Surrogate-model predictions for real and hypothetical materials (not simulated directly).

Formula, Space group, Theory, Mean longitudinal optical phonon energy [meV]
LiMg4CoH13Os, P63/mmc, ML-r²SCAN, 46.9
Cs2LiAlAs2, Cmce, ML-r²SCAN, 22.3
CuAgCaCl4, Imma, ML-r²SCAN, 24.2
gallium tantalate, Pnc2, ML-r²SCAN, 77.6
antiperovskite Mg3PN, -, ML-r²SCAN, 48.3
Ag2TeSe2S, Cc, ML-r2SCAN+rVV10 and r2SCAN, 16.9
B2Mo2WO12, Pbcn, ML-r²SCAN, 83.1
InCaPO, P4/nmm, ML-r²SCAN, 40.8
ScSr2O3Cl, P4/nmm, ML-r²SCAN, 47.0
YAcSe3, R-3m, ML-r2SCAN+rVV10 and r2SCAN, 22.4
Ba2NiB6O12, P-1, ML-r²SCAN, 53.4
bismuth(III) sulfide, I41/acd, ML-r2SCAN+rVV10 and r2SCAN, 26.3
YSF, P4/nmm, ML-r²SCAN, 47.2
K2Ti2Si4O13, P3, ML-r²SCAN, 73.7
zinc metavanadate, C2/m, ML-r²SCAN, 65.5
K3OCl, Cc, ML-r2SCAN+rVV10 and r2SCAN, 30.6
CsKNiC4N4, C2/c, ML-r²SCAN, 14.9
Sr2CaTe3, Immm, ML-r2SCAN+rVV10 and r2SCAN, 22.4
cobalt phosphoselenide, Pbca, ML-r²SCAN, 44.0
aluminium fluoride, R-3c, ML-r²SCAN, 87.4
ZnTi2Li2O6, Pbam, ML-r²SCAN, 81.9
Ba2LiZn2CrN5, Pmn21, ML-r²SCAN, 47.6
Li3LuB2O6, P21/c, ML-r²SCAN, 70.6
AgGaZnSc2S8, Cm, ML-r2SCAN+rVV10 and r2SCAN, 31.7
MgHoCsTe3, Cm, ML-r2SCAN+rVV10 and r2SCAN, 17.5
AgCa2F5, Cmcm, ML-r²SCAN, 45.2
Sr3MgZn2Sb3As, P-1, ML-r2SCAN+rVV10 and r2SCAN, 19.8
GdOS, Cmce, ML-r²SCAN, 45.2
HgAl2Te4, I-4, ML-r2SCAN+rVV10 and r2SCAN, 19.1
Zn2OS, Cm, ML-r²SCAN, 53.4
Zn2SnGeP4, I-4, ML-r²SCAN, 41.3
Ca5Sn10I18O6, F-43m, ML-r2SCAN+rVV10 and r2SCAN, 19.9